# Predictions of a model fitted to DFT for possibly hypothetical materials (not calculations)

Crystal  Symmetry  Theory  Reflectivity at 650 nm [%]
BaIn3Zn  P21/m  ML-r2SCAN  61.9
La2Ni6Zn  P-3m1  ML-r2SCAN  57.5